# Machine-learning estimates for known or invented materials (not simulated directly)

[ML-HSE06+D3] NbI2Br2 in Immm: predicted Eg^dir = 1.81 eV